{"compound": "monolayer MoSe2 on Td-MoTe2", "method": "ML-r²SCAN+rVV10", "unrelaxed work of separation [J/m²]": 0.3}
{"compound": "TiO2(101) (I4_1/amd)/orthorhombic Si2N2O(010) stack, fit 4", "method": "ML-r²SCAN+rVV10 with HSE06 band edges", "valence offset (film less substrate) [eV]": -1.5}
{"compound": "F-43m ZnSe(110) on R-3m YOF(0001)", "method": "ML-r²SCAN+rVV10 with HSE06 band edges", "valence offset (film less substrate) [eV]": 2.2}
{"compound": "amorphous Si53Sc29Mg18 oxide", "method": "ML-DFT (r2SCAN)", "remark": "a learned potential made the glass", "formation energy [eV/atom]": -3.1}
{"compound": "Be(NO3)F (02-21)", "space_group": "R3", "method": "ML-r²SCAN+rVV10", "ionization potential [eV]": 8.5}
{"compound": "Zr2Co2Sn", "space_group": "Cmmm", "method": "ML-DFT (r2SCAN)", "plasma frequency [eV]": 3.1}
{"compound": "BaSe2", "space_group": "I4/mcm", "system": "Ba migration by the interstitial mechanism, charge: 2, path: the easiest", "method": "ML-r²SCAN+rVV10 on a learned potential's paths", "migration barrier [eV]": 0.2}
{"compound": "Pd3PtS8", "space_group": "P-3m1", "method": "ML-DFT (r2SCAN)", "mean electron mass [electron masses]": 0.5}